Estimates for ideal, clean interfaces

a palladium silicide (0001)/neodymium antimonide (100) stack was studied in ML-r²SCAN+rVV10, where its work of separation equals 1.78 J/m2.
Fm-3m Ir(110) on Im-3m Ta(100) was studied in ML-r²SCAN+rVV10, where its work of separation equals 6.5 J/m2.
Within ML-r²SCAN+rVV10, a vanadium(110)/tellurium trioxide (01-12) stack (remark: this method failed a lab check: work of separation) is found to have a work of separation of 8.98 J/m2.
Pm-3n Nb3Ge(100) on R3c BiAlO3(11-20) was studied in ML-r²SCAN+rVV10 (remark: this method failed a lab check: work of separation), where its work of separation equals 3.34 J/m2.
a silver copper sulfide (001)/sodium oxide (111) stack was studied in ML-r²SCAN+rVV10, where its work of separation equals 0.82 J/m2.
Within ML-r²SCAN+rVV10, an yttrium chromite (001)/silicon(110) stack is found to have a work of separation of 2.17 J/m2.
a lanthanum oxyfluoride (101)/CaAgAs(0001) stack was studied in ML-r²SCAN+rVV10, where its work of separation equals 0.69 J/m2.
Within ML-r²SCAN+rVV10, a Nb5Se4(100)/magnesium bismuthate (110) stack (remark: this method failed a lab check: work of separation) is found to have a work of separation of 2.01 J/m2.